Estimated by a model fitted to DFT

Calculations on P-3m1 Co2AlSi2 (0001)/Cmcm CsCuO (010) with ML-predicted r2SCAN+rVV10 (remark: this method failed a lab check: work of separation) yield a work of separation of 0.61 J/m².
Calculations on R-3m AgScO2 (0001)/Pnma SrZnO2 (001) with ML-predicted r2SCAN+rVV10 yield a work of separation of 1.35 J/m².